Surrogate-model predictions

Calculations on nickel(111) deposited on Sr-terminated cubic perovskite-type strontium molybdate(IV) (001) with ML-predicted r²SCAN+rVV10 (remark: this method has passed no lab check, and failed one on pairs that react) yield a work of separation of 1.5 J/m².

Calculations on P6/mmm HfB2(10-11) on Pnma Ru2Si(010) with ML-predicted r²SCAN+rVV10 yield a work of separation of 4.4 J/m².

With ML-predicted r²SCAN+rVV10, we obtain for YPd3(111) on top of Ba5Ta4O15(0001) (remark: this method failed a lab check: work of separation) a work of separation of 1.5 J/m².

Calculations on tantalum disilicide (0001) on top of VTc(110) with ML-predicted r²SCAN+rVV10 yield a work of separation of 5.1 J/m².

Calculations on CoPt(001) on top of NdCd(110) with ML-predicted r²SCAN+rVV10 yield a work of separation of 3.6 J/m².

Calculations on chrome carbide (001) on top of B13C2(01-12) with ML-predicted r²SCAN+rVV10 yield a work of separation of 5.5 J/m².

Calculations on Pmmn Ag3Sn(100) on Pm-3m ScPt(110) with ML-predicted r²SCAN+rVV10 yield a work of separation of 2 J/m².

With ML-predicted r²SCAN+rVV10, we obtain for potassium(110) deposited on delafossite-type PdCoO2(01−12) (remark: this method has passed no lab check, and failed one on pairs that react) a work of separation of 1.2 J/m².

Calculations on barium stannate (110) on top of praseodymium oxytelluride (103) with ML-predicted r²SCAN+rVV10 yield a work of separation of 1.5 J/m².

Calculations on Nb5Ge3(110) on top of fcc cobalt(100) with ML-predicted r²SCAN+rVV10 yield a work of separation of 4.6 J/m².

Calculations on CaSnF6(01-12) on top of InGaO3(0001) with ML-predicted r²SCAN+rVV10 yield a work of separation of 0.9 J/m².

Calculations on titanium(III) oxide (0001) on top of palladium diarsenide (111) with ML-predicted r²SCAN+rVV10 yield a work of separation of 2.2 J/m².

Calculations on Pm-3n Nb3Ge(100) on I-4 Cu2ZnSnSe4(100) with ML-predicted r²SCAN+rVV10 (remark: this method failed a lab check: work of separation) yield a work of separation of 2.9 J/m².

With ML-predicted r²SCAN+rVV10, we obtain for dititanium carbide (110) on top of sodium(110) a work of separation of 1.4 J/m².

Calculations on R-3m CuAlO2(11-20) on Cmc21 Ge2ON2(100) with ML-predicted r²SCAN+rVV10 yield a work of separation of 1.7 J/m².

With ML-predicted r²SCAN+rVV10, we obtain for strontium(001) deposited on silica(111) (α-cristobalite type) (remark: this method failed a lab check: a work of adhesion's change between two substrates) a work of separation of 1.4 J/m².

Calculations on yttrium diboride (10-11) on top of Gd2BiO2(101) with ML-predicted r²SCAN+rVV10 yield a work of separation of 1.7 J/m².

Calculations on CuZn(110) on WC-ended W2C(110) (ζ-Fe2N structure) with ML-predicted r²SCAN+rVV10 (remark: this method has passed no lab check, and failed one on pairs that react) yield a work of separation of 3.2 J/m².

Calculations on molybdenum phosphide (0001) on top of nickel disilicide (111) with ML-predicted r²SCAN+rVV10 yield a work of separation of 4.3 J/m².

With ML-predicted r²SCAN+rVV10, we obtain for P-3m1 Ta2C(10-10) on P42/mnm RuO2(100) a work of separation of 6 J/m².

With ML-predicted r²SCAN+rVV10, we obtain for tantalum(110) on top of magnesium stannide (111) (remark: this method failed a lab check: work of separation) a work of separation of 1.9 J/m².

Calculations on Pm-3m ZrRh3(111) on Ccce AuSn4(010) with ML-predicted r²SCAN+rVV10 yield a work of separation of 2.8 J/m².

Calculations on TiAlN2(110) [rock salt (100)] on top of zirconium tritelluride (001) with ML-predicted r²SCAN+rVV10 yield a work of separation of 1.1 J/m².

With ML-predicted r²SCAN+rVV10, we obtain for Pd13Te3(100) on top of lead chlorofluoride (001) (remark: this method failed a lab check: work of separation) a work of separation of 0.8 J/m².

Calculations on Pm-3n W(110) on P63/mmc Ho(10-11) with ML-predicted r²SCAN+rVV10 yield a work of separation of 3.9 J/m².

With ML-predicted r²SCAN+rVV10, we obtain for cobalt disilicide (110) on top of Na2PtO2(011) (remark: this method failed a lab check: work of separation) a work of separation of 0.8 J/m².

With ML-predicted r²SCAN+rVV10, we obtain for cubic strontium zirconate (100) on top of CZTSe(100) a work of separation of 0.5 J/m².

Calculations on nickel nitride (0001) on top of copper tungsten sulfide (001) with ML-predicted r²SCAN+rVV10 (remark: this method failed a lab check: work of separation) yield a work of separation of 1.7 J/m².

Calculations on Co2MnGe(100) on top of barium stannate (100) with ML-predicted r²SCAN+rVV10 (remark: this method failed a lab check: work of separation) yield a work of separation of 3 J/m².

With ML-predicted r²SCAN+rVV10, we obtain for hexagonal cadmium selenide (11-20) on top of strontium orthotitanate (110) a work of separation of 0.6 J/m².

With ML-predicted r²SCAN+rVV10, we obtain for MgRh2O4(100) on top of bismuth diselenide (100) a work of separation of 1.4 J/m².

Calculations on AgIn5Se8(001) on top of InGaO3(11-20) with ML-predicted r²SCAN+rVV10 yield a work of separation of 0.6 J/m².